Surrogate-model predictions

F-43m ZnS(111)B with a Cmc21 Rb2S3(110) overlayer by ML-estimated r2SCAN+rVV10 → ideal work of separation 0.7 J/m²